Estimates for ideal, clean interfaces

We ran surrogate r2SCAN+rVV10 on TaC(100) grown on ScAs(100) and found that its work of separation is 1.1 J m⁻². We ran surrogate r2SCAN+rVV10 on the GaN(10−10) (wurtzite structure)–TiAl(101) interface (remark: this method failed its lab check) and found that its work of separation is 2.9 J m⁻². When Fm-3m TaN(100) on Im-3m Li(100) is calculated with surrogate r2SCAN+rVV10, the work of separation is 1.6 J m⁻². When YCu<sub>5</sub>(0001) grown on ThGe(100) is calculated with surrogate r2SCAN+rVV10, the work of separation is 2.4 J m⁻². When YGe(010) grown on CaCd<sub>2</sub>P<sub>2</sub>(10-11) is calculated with surrogate r2SCAN+rVV10 (remark: this method failed a lab check: work of separation), the work of separation is 1.4 J m⁻². When TbHg(100) grown on CsO(010) is calculated with surrogate r2SCAN+rVV10 (remark: this method failed a lab check: work of separation), the work of separation is 2.2 J m⁻². We ran surrogate r2SCAN+rVV10 on AlB<sub>2</sub>(0001) grown on CoSi(111) and found that its work of separation is 4.2 J m⁻². We ran surrogate r2SCAN+rVV10 on BaNbO<sub>3</sub>(100) grown on Ru<sub>2</sub>Si(001) and found that its work of separation is 2.7 J m⁻². When P63/mmc Ti2AlN(0001) on F-43m CdS(110) is calculated with surrogate r2SCAN+rVV10 (remark: this method failed a lab check: work of separation), the work of separation is 2.8 J m⁻². We ran surrogate r2SCAN+rVV10 on CrO<sub>2</sub>(101) grown on MgTiO<sub>3</sub>(0001) (remark: this method failed a lab check: work of separation) and found that its work of separation is 1.2 J m⁻². We ran surrogate r2SCAN+rVV10 on Ti<sub>3</sub>AlC(111) grown on SrMg<sub>2</sub>As<sub>2</sub>(0001) (remark: this method failed a lab check: work of separation) and found that its work of separation is 1.5 J m⁻². When the SrMoO<sub>3</sub>(110) (cubic perovskite structure)–Cu(111) interface is calculated with surrogate r2SCAN+rVV10 (remark: this method has passed no lab check, and failed one on pairs that react), the work of separation is 1.4 J m⁻². When P6/mmm La10Si8O3(10-10) on Pm-3m SrMnO3(111) is calculated with surrogate r2SCAN+rVV10 (remark: this method failed a lab check: work of separation), the work of separation is 2.8 J m⁻². We ran surrogate r2SCAN+rVV10 on NaYS<sub>2</sub>(0001) grown on YCuS<sub>2</sub>(001) and found that its work of separation is 0.7 J m⁻². We ran surrogate r2SCAN+rVV10 on P63/mmc Ti2InN(0001) on Pm-3m LaZn(100) and found that its work of separation is 3.3 J m⁻². When Ru(0001) grown on Ag<sub>2</sub>GeO<sub>3</sub>(010) is calculated with surrogate r2SCAN+rVV10 (remark: this method failed a lab check: work of separation), the work of separation is 2.2 J m⁻². We ran surrogate r2SCAN+rVV10 on Fd-3m C(100) on R-3 BaSnF6(10-10) and found that its work of separation is 0.4 J m⁻². We ran surrogate r2SCAN+rVV10 on Cmcm Pd3S(001) on I4/mmm TiGa3(101) and found that its work of separation is 3.1 J m⁻². When LaGa<sub>2</sub>(0001) grown on Pb(111) is calculated with surrogate r2SCAN+rVV10, the work of separation is 1.8 J m⁻². We ran surrogate r2SCAN+rVV10 on LaMg(110) grown on Ca<sub>3</sub>SnO(110) (remark: this method failed a lab check: work of separation) and found that its work of separation is 0.9 J m⁻². When Co<sub>2</sub>MnSi(110) grown on MnSb(10-10) is calculated with surrogate r2SCAN+rVV10, the work of separation is 2.8 J m⁻². When NiSi<sub>2</sub>(111) grown on Sc<sub>2</sub>Se<sub>3</sub>(001) is calculated with surrogate r2SCAN+rVV10 (remark: this method failed a lab check: work of separation), the work of separation is 0.7 J m⁻². When V<sub>3</sub>B<sub>4</sub>(001) grown on RuAl(110) is calculated with surrogate r2SCAN+rVV10, the work of separation is 4.9 J m⁻². We ran surrogate r2SCAN+rVV10 on LaPd<sub>3</sub>(110) grown on Ca<sub>2</sub>SnO<sub>4</sub>(010) (remark: this method failed a lab check: work of separation) and found that its work of separation is 2.6 J m⁻². When SrCl<sub>2</sub>(111) grown on SnS<sub>2</sub>(0001) is calculated with surrogate r2SCAN+rVV10, the work of separation is 0.2 J m⁻². When TiSi<sub>2</sub>(001) (Cmcm) grown on TaAs<sub>2</sub>(20-1) is calculated with surrogate r2SCAN+rVV10, the work of separation is 2.4 J m⁻². We ran surrogate r2SCAN+rVV10 on Pd<sub>2</sub>B(101) grown on IrGe(001) and found that its work of separation is 2.9 J m⁻². We ran surrogate r2SCAN+rVV10 on YIr<sub>2</sub>(100) grown on TiPtGe(100) (remark: this method failed a lab check: work of separation) and found that its work of separation is 3.5 J m⁻². When tetragonal YSi<sub>2</sub>(001) grown on La<sub>2</sub>TiO<sub>5</sub>(100) is calculated with surrogate r2SCAN+rVV10 (remark: this method failed a lab check: work of separation), the work of separation is 1.5 J m⁻². When Pm-3m VRh3(110) on Pnma GdScO3(100) is calculated with surrogate r2SCAN+rVV10 (remark: this method failed a lab check: work of separation), the work of separation is 2.8 J m⁻². When Ir<sub>2</sub>Si(001) grown on CrB<sub>4</sub>(100) is calculated with surrogate r2SCAN+rVV10, the work of separation is 4.6 J m⁻². We ran surrogate r2SCAN+rVV10 on Pd(111) grown on ThRh<sub>3</sub>(111) and found that its work of separation is 3.8 J m⁻².